Surrogate-model predictions

According to ML-estimated r2SCAN+rVV10, TiAl (110) deposited on InGaP2 (100) [zincblende (110)] (remark: this method failed a lab check: work of separation) has a separation work of 2.1 J/m^2.

At the ML-estimated r2SCAN+rVV10 level, CoSi2 (111) deposited on Ag (111) shows a separation work of 2.3 J/m^2.

At the ML-estimated r2SCAN+rVV10 level, monoclinic HfZrO4 (001) [ferroelectric hafnia (100)] deposited on BiGaO3 (100) shows a separation work of 1.7 J/m^2.

According to ML-estimated r2SCAN+rVV10, Fm-3m Pt(100) on P-3m1 SrZn2P2(10-11) (remark: this method failed a lab check: work of separation) has a separation work of 2.4 J/m^2.

According to ML-estimated r2SCAN+rVV10, Pnna SnWO4(010) on P42/nmc HfO2(100) has a separation work of 0.8 J/m^2.

At the ML-estimated r2SCAN+rVV10 level, CaAl4O7 (100) deposited on Ge (111) shows a separation work of 0.7 J/m^2.

At the ML-estimated r2SCAN+rVV10 level, Fd-3m NdPt2(100) on Fd-3m ZrMo2(100) shows a separation work of 4.9 J/m^2.

According to ML-estimated r2SCAN+rVV10, Immm Ti3B4(001) on F-43m CdTe(110) (remark: this method failed a lab check: work of separation) has a separation work of 1.5 J/m^2.

At the ML-estimated r2SCAN+rVV10 level, TiAl3 (001) deposited on Nb3Au (110) shows a separation work of 3.9 J/m^2.

According to ML-estimated r2SCAN+rVV10, CdZnTe2 (001) [zincblende (100)] deposited on BaF2 (110) has a separation work of 0.5 J/m^2.

According to ML-estimated r2SCAN+rVV10, Sc3InN (100) deposited on RuO2 (110) has a separation work of 5.1 J/m^2.

According to ML-estimated r2SCAN+rVV10, NbO (100) deposited on BaCl2 (100) (remark: this method failed a lab check: work of separation) has a separation work of 0.6 J/m^2.